Surrogate-model predictions

[ML-r2SCAN+rVV10] gallium(010)/strontium fluoride (110) (fluorite structure) stack (remark: this method failed a lab check: a work of adhesion's change between two substrates): work of interfacial separation per unit area = 0.42 J/m^2
[ML-r2SCAN+rVV10] rhombohedral nickel carbide (01-12) deposited on cubic tin telluride (111) (remark: this method failed a lab check: work of separation): interface separation energy = 2.2 J/m^2
[ML-r2SCAN+rVV10] rhombohedral antimony(01-15) deposited on cubic lead selenide (110) (remark: this method failed a lab check: work of separation): interface separation energy = 0.39 J/m^2
[ML-r2SCAN+rVV10] hexagonal Nb2AlC(0001) deposited on cubic iridium(100): interface separation energy = 7.07 J/m^2
[ML-r2SCAN+rVV10] tetragonal diplatinum silicide (101) deposited on hexagonal titanium(0001): interface separation energy = 4.29 J/m^2
[ML-r2SCAN+rVV10] Fm-3m ScSb(100) on P63/mmc YSF(10-10) (remark: this method failed a lab check: work of separation): interface separation energy = 0.39 J/m^2
[ML-r2SCAN+rVV10] Ru(0001) on Mo-ended SrMoO3(001) (cubic perovskite structure) (remark: this method has passed no lab check, and failed one on pairs that react): work of interfacial separation per unit area = 3.02 J/m^2
[ML-r2SCAN+rVV10] orthorhombic CsS(010) deposited on rhombohedral sodium nitrate (0001): interface separation energy = 0.51 J/m^2
[ML-r2SCAN+rVV10] I-42m Zr3GeO8(001) on P-1 HfZrO4(001) [baddeleyite (001)]: interface separation energy = 3.53 J/m^2
[ML-r2SCAN+rVV10] rhombohedral nickel bromide (0001) deposited on trigonal zirconium disulfide (0001): interface separation energy = 0.25 J/m^2
[ML-r2SCAN+rVV10] B2 NdHg(111) deposited on rhombohedral cesium oxide (0001) (remark: this method failed a lab check: work of separation): interface separation energy = 0.39 J/m^2
[ML-r2SCAN+rVV10] cubic scandium monoselenide (100) deposited on orthorhombic copper diselenide (001): interface separation energy = 2.21 J/m^2
[ML-r2SCAN+rVV10] Fm-3m Rh(100) on I41/a HfGeO4(001) (remark: this method failed a lab check: work of separation): interface separation energy = 1.51 J/m^2
[ML-r2SCAN+rVV10] P21/c MoO2(010) on Fm-3m Al(100): interface separation energy = 2.51 J/m^2
[ML-r2SCAN+rVV10] hexagonal tungsten carbide (10-11) deposited on α-GaGeTe(0001) (remark: this method failed a lab check: work of separation): interface separation energy = 1.14 J/m^2
[ML-r2SCAN+rVV10] hexagonal ruthenium(10-11) deposited on cubic SrPd2(110): interface separation energy = 3.12 J/m^2
[ML-r2SCAN+rVV10] tetragonal CuAu(101) deposited on cubic rubidium auride (100) (remark: this method failed a lab check: work of separation): interface separation energy = 1.3 J/m^2
[ML-r2SCAN+rVV10] Pm-3m FeNi3(100) on P63/mmc Ho(10-10): interface separation energy = 3.84 J/m^2
[ML-r2SCAN+rVV10] Fd-3m NdPt2(100) on Cmc21 SrBi2Ta2O9(100) (remark: this method failed a lab check: work of separation): interface separation energy = 2.97 J/m^2
[ML-r2SCAN+rVV10] orthorhombic CsS(101) deposited on rhombohedral SnSb2Te4(0001): interface separation energy = 0.23 J/m^2
[ML-r2SCAN+rVV10] orthorhombic ruthenium diboride (110) deposited on orthorhombic strontium pyroniobate (010) (remark: this method failed a lab check: work of separation): interface separation energy = 1.28 J/m^2
[ML-r2SCAN+rVV10] titanium disilicide (111) [Fddd] deposited on cubic HoTl(100): interface separation energy = 2.94 J/m^2
[ML-r2SCAN+rVV10] antifluorite dirhodium phosphide (111) deposited on tetragonal titanium diantimonide (101): interface separation energy = 2.26 J/m^2
[ML-r2SCAN+rVV10] body-centered cubic sodium(110) deposited on cubic cesium hexachlorostannate (110) (remark: this method failed a lab check: work of separation): interface separation energy = 1.16 J/m^2